CaMoO4 (I41/a, tetragonal) | ML-hybrid DFT (HSE06) | estimated energy gap 4.90 eV
cubic BaZrO3(100) on a trigonal BaMg2Bi2(0001) substrate, lattice match 2 | ML-r2SCAN+rVV10 with HSE06 band edges | VBO (BaZrO3 − BaMg2Bi2) -4.15 eV